1. monolayer SnS on W(110): ML-r²SCAN+rVV10 unrelaxed work of separation 3.8 J/m²
2. Bi (01-12)/ML GeS junction: ML-r²SCAN+rVV10 unrelaxed work of separation 0.4 J/m²
3. ZrSiS/ML Bi2Te3 junction: ML-r²SCAN+rVV10 unrelaxed work of separation 0.3 J/m²
4. HfSiS/ML BiOBr junction: ML-r²SCAN+rVV10 unrelaxed work of separation 0.2 J/m²
5. ZrSiTe/ML GeS junction: ML-r²SCAN+rVV10 unrelaxed work of separation 0.3 J/m²
6. TaC (100)/ML PtTe2 junction: ML-r²SCAN+rVV10 unrelaxed work of separation 1.0 J/m²
7. CoSi2 (111)/ML WSe2 junction: ML-r²SCAN+rVV10 unrelaxed work of separation 0.4 J/m²
8. monolayer ZrS2 on PdBi2: ML-r²SCAN+rVV10 unrelaxed work of separation 0.5 J/m²